Under ambient conditions, H6C5SINO4 has an ML-estimated average atomic volume of 12.27 Å³ per atom.
Under ambient conditions, Ba0.96Cd0.04Se has an ML-estimated band gap of 3.50 electronvolts.
Under ambient conditions, Rh4Al11 has an ML-estimated formation enthalpy of -0.75 eV/atom.
Under ambient conditions, I2.8GeF1.2 has an ML-estimated melting point of 574 kelvins.